According to ML-HSE06, PbLa2Se4 (space group No. 62) has a predicted band gap of 2.59 eV. According to ML-HSE06, Tb4YbMg2Sb3P2 (space group No. 111) (remark: 4f levels left out) has a predicted band gap of 0.00 eV. At the ML-G0W0 with spin-orbit coupling level, YVCrSnO8 (space group No. 141) shows a predicted band gap of 2.17 eV. At the ML-HSE06 level, SrCa3GeSi (space group No. 31) shows a predicted band gap of 0.81 eV. At the ML-HSE06 level, Zn12Na7CuCl6O2 (space group P21) shows a predicted band gap of 0.06 eV. According to ML-HSE06, lithium manganese arsenate (LiMnAsO4) (space group No. 63) has a predicted band gap of 3.58 eV. At the ML-HSE06 level, CaSnTeO6 (space group No. 163) shows a predicted band gap of 4.64 eV. At the ML-HSE06 level, KTaSb2O6 (space group No. 205) shows a predicted band gap of 3.96 eV. At the ML-HSE06 level, Ca2Nb2O7 (space group P21) shows a predicted band gap of 4.60 eV. At the ML-HSE06 level, Ga4OF7 (space group No. 8) shows a predicted band gap of 3.97 eV. At the ML-G0W0 with spin-orbit coupling level, K2UPu2S6 (space group No. 12) shows a predicted band gap of 1.75 eV. According to ML-HSE06, La2Pt2SbGa (space group P3m1) has a predicted band gap of 0.00 eV. At the ML-HSE06 level, Na4NiTeO6 (space group No. 151) shows a predicted band gap of 4.00 eV. According to ML-GW (G0W0 from r2SCAN), RaP2O2F8 (space group No. 177) has a predicted band gap of 10.94 eV. According to ML-GW (G0W0 from HSE06), Ba2PN3 (space group P4/ncc) has a predicted band gap of 3.15 eV. According to ML-HSE06, Sn12Mo3IrO31F (space group Fmm2) has a predicted band gap of 1.01 eV. At the ML-HSE06 level, AgMoPuO6 (space group No. 163) shows a predicted band gap of 1.37 eV. At the ML-HSE06+D3 level, LuI2Br2 (space group No. 71) shows a predicted band gap of 2.06 eV. According to ML-HSE06, H10C24BrCl2O3F5 (space group No. 2) has a predicted band gap of 2.81 eV. At the ML-HSE06 level, K5TlBr6 (space group C2/m) shows a predicted band gap of 5.06 eV. At the ML-HSE06 level, YMgScSe4 (space group P-1) shows a predicted band gap of 2.03 eV. According to ML-HSE06, CaSn4Te5 (space group No. 129) has a predicted band gap of 0.46 eV. According to ML-HSE06, CaMgZnF6 (space group No. 163) has a predicted band gap of 8.08 eV. At the ML-HSE06 level, Ba3(SH)4S (space group No. 164) shows a predicted band gap of 3.88 eV.